Estimates, from a fitted model

Columns: ML-estimated band gap [eV]; ML-estimated thermal conductivity λ [W/(m K)]
CAgSe₂S₇: 2.31 0.99
Zn₀.₃Hg₀.₇Se: 0.47 0.93
BaBiSe0.1S2.9 (space group P212121): 1.39 0.53
Cs₃Sb₁₁: 0.64 0.87
ScI₁.₅Br₁.₅O₉: 4.52 1.35
Zr₁.₇Ta₀.₃N₃.₀₃O₀.₁₂: 1.74 4.92
NaGe₅BO₁₂: 4.88 2.71
CdSe₀.₉₄S₀.₀₆: 1.74 4.41
Ca₂Si₀.₁Ge₀.₉: 1.10 1.27
CsSn₀.₄₅Fe₀.₅₅Br₃: 2.14 0.397
PrTlTe₂: 0.94 0.93
Sr₂MgP₂: 1.89 2.09
Cd₀.₅In₂.₂₅Ag₀.₂₅S₀.₂Te₃.₈: 0.80 0.79
HoFe₀.₅₇Cr₀.₄₃O₃: 1.90 3.50
Sc₃TeCl₃O₆: 3.83 3.42
Bi₀.₇₂Sb₀.₂₈SeI: 1.35 0.60